Approximate values: calculated results with some random noise added.

Note on MoTe2 on Sb2Te3 (remark: this method failed a lab check: barrier for holes): valence-band offset (Sb2Te3 minus MoTe2) with approximate r²SCAN+rVV10 with HSE06 band edges is -0.8 eV.
Result for a vertical magnesium bromide/WTeSe heterostructure of monolayers (remark: this method failed a lab check: barrier for holes), approximate r²SCAN+rVV10 with HSE06 band edges level, valence-band offset (WTeSe minus MgBr2): 2.33 eV.
For CdI2 on BiBrTe (remark: this method failed a lab check: barrier for holes), the valence-band offset (BiBrTe minus CdI2) at the approximate r²SCAN+rVV10 with HSE06 band edges level of theory is about 0.63 eV.
The valence-band offset (PtO2 minus phosphorene) that approximate r²SCAN+rVV10 with HSE06 band edges assigns to a vertical phosphorene/platinum dioxide heterostructure of monolayers (remark: this method failed a lab check: barrier for holes) is about -2.36 eV.
For a vertical PtTeSe/ZrSSe heterostructure of monolayers (remark: this method failed a lab check: barrier for holes), approximate r²SCAN+rVV10 with HSE06 band edges gives the valence-band offset (ZrSSe minus PtTeSe) as about -0.4 eV.
According to approximate r²SCAN+rVV10 with HSE06 band edges, the valence-band offset (In2Se3-tet minus GeBi2Te4) for a vertical GeBi2Te4/In2Se3-tet heterostructure of monolayers (remark: this method failed a lab check: barrier for holes) equals 0.02 eV.
As for a vertical phosphorene/magnesium thioaluminate heterostructure of monolayers (remark: this method failed a lab check: barrier for holes), the valence-band offset (MgAl2S4 minus phosphorene) with approximate r²SCAN+rVV10 with HSE06 band edges comes out at -0.1 eV.
With approximate r²SCAN+rVV10 with HSE06 band edges, the valence-band offset (PtSe2 minus BiOI) for BiOI on PtSe2 (remark: this method failed a lab check: barrier for holes) is 0.71 eV.
Approximate r²SCAN+rVV10 with HSE06 band edges predicts the valence-band offset (In2Se3-oct minus ZrSe2) for a vertical zirconium diselenide/In2Se3-oct heterostructure of monolayers (remark: this method failed a lab check: barrier for holes) to be about -0.9 eV.
Density functional theory with approximate r²SCAN+rVV10 with HSE06 band edges puts the valence-band offset (Mo0.75W0.25S2 minus MoTeS) for a vertical MoTeS/W0.25Mo0.75S2 heterostructure of monolayers (remark: this method failed a lab check: barrier for holes) at about -0.2 eV.
What does approximate r²SCAN+rVV10 with HSE06 band edges give for the valence-band offset (CdBr2 minus YOBr) of a vertical yttrium oxybromide/cadmium bromide heterostructure of monolayers (remark: this method failed a lab check: barrier for holes)? 0.26 eV.
